Approximate values: calculated results with some random noise added.

Here the hole barrier from the lower sheet into the upper for PtSeS on ZrS2 (remark: this method failed a lab check: barrier for holes) is given by approximate r2SCAN+rVV10 with HSE06 band edges as about -0.19 eV.
Based on approximate r2SCAN+rVV10 with HSE06 band edges, the hole barrier from the lower sheet into the upper for the In2Se3-oct/SbI₃ vdW heterojunction (remark: this method failed a lab check: barrier for holes) is estimated at about -0.4 eV.
The table lists the approximate r2SCAN+rVV10 with HSE06 band edges hole barrier from the lower sheet into the upper for the InOCl/SnS₂ vdW heterojunction (remark: this method failed a lab check: barrier for holes) as 1.3 eV.
Approximate r2SCAN+rVV10 with HSE06 band edges hole barrier from the lower sheet into the upper for the MoSTe/MoₓW₁₋ₓSe₂ (x = 0.25) vdW heterojunction (remark: this method failed a lab check: barrier for holes): -0.10 eV.
In this work, the hole barrier from the lower sheet into the upper for the InSe/HfS₂ vdW heterojunction (remark: this method failed a lab check: barrier for holes) at the approximate r2SCAN+rVV10 with HSE06 band edges level is about 0.43 eV.
System: the GeBi₂Te₄/In2Se3-tet vdW heterojunction (remark: this method failed a lab check: barrier for holes); functional: approximate r2SCAN+rVV10 with HSE06 band edges; hole barrier from the lower sheet into the upper: -0.6 eV.
Evaluating the hole barrier from the lower sheet into the upper for In2Se3-tet on MoSi2N4 (remark: this method failed a lab check: barrier for holes) with approximate r2SCAN+rVV10 with HSE06 band edges gives about -0.93 eV.
The approximate r2SCAN+rVV10 with HSE06 band edges value of the hole barrier from the lower sheet into the upper for the MoTeS/WSe₂ vdW heterojunction (remark: this method failed a lab check: barrier for holes) is 0.7 eV.
For the MoₓW₁₋ₓSe₂ (x = 0.25)/WSSe vdW heterojunction (remark: this method failed a lab check: barrier for holes), we find the approximate r2SCAN+rVV10 with HSE06 band edges hole barrier from the lower sheet into the upper to be about 0.7 eV.
Based on approximate r2SCAN+rVV10 with HSE06 band edges, the hole barrier from the lower sheet into the upper for the ZrSeS/ZrSSe vdW heterojunction (remark: this method failed a lab check: barrier for holes) is estimated at -0.29 eV.
Result for the MoSTe/SnS₂ vdW heterojunction (remark: unreliable, as it has next to no gap; this method failed a lab check: barrier for holes), approximate r2SCAN+rVV10 with HSE06 band edges level, hole barrier from the lower sheet into the upper: -1.79 eV.
Here the hole barrier from the lower sheet into the upper for the GaSe/Sb₂Te₃ vdW heterojunction (remark: this method failed a lab check: barrier for holes) is given by approximate r2SCAN+rVV10 with HSE06 band edges as about 0.8 eV.
The hole barrier from the lower sheet into the upper obtained with approximate r2SCAN+rVV10 with HSE06 band edges for the phosphorene/CdPSe₃ vdW heterojunction (remark: this method failed a lab check: barrier for holes) is -0.5 eV.
Question: For the WS₂/PbI₂ vdW heterojunction (remark: this method failed a lab check: barrier for holes), what is the hole barrier from the lower sheet into the upper in approximate r2SCAN+rVV10 with HSE06 band edges? Answer: -0.7 eV.
For the hole barrier from the lower sheet into the upper for the PbI₂/PtSeTe vdW heterojunction (remark: this method failed a lab check: barrier for holes), the approximate r2SCAN+rVV10 with HSE06 band edges value is about 2.0 eV.
For MoTe2 on WSi2N4 (remark: this method failed a lab check: barrier for holes), the hole barrier from the lower sheet into the upper expected from approximate r2SCAN+rVV10 with HSE06 band edges is -0.7 eV.
If you need the hole barrier from the lower sheet into the upper for the BiOBr/BiTeCl vdW heterojunction (remark: this method failed a lab check: barrier for holes), approximate r2SCAN+rVV10 with HSE06 band edges gives 0.6 eV.
Q: What is the approximate r2SCAN+rVV10 with HSE06 band edges hole barrier from the lower sheet into the upper for the TiNBr/ZrNBr vdW heterojunction (remark: this method failed a lab check: barrier for holes)? A: about -0.16 eV.
